Neural-network predictions (not calculations):

## cubic potassium hydride (100)/rhombohedral Bi<sub>2</sub>GeTe<sub>4</sub>(0001)
ML-r²SCAN+rVV10 results
remark: this method failed a lab check
work of separation W<sub>sep</sub>: 0.19 J/m2

## Fm-3m Ca(111) on I4/mmm MoSi2(001)
ML-r²SCAN+rVV10 results
remark: this method failed a lab check
work of separation W<sub>sep</sub>: 2.60 J/m2

## Pm-3m ScAl3(110) on R32 Ni3Se2(10-11)
ML-r²SCAN+rVV10 results
remark: this method failed a lab check
work of separation W<sub>sep</sub>: 2.11 J/m2

## cubic silver(110)/tetragonal BaAu<sub>2</sub>O<sub>4</sub>(110)
ML-r²SCAN+rVV10 results
remark: this method failed a lab check
work of separation W<sub>sep</sub>: 1.81 J/m2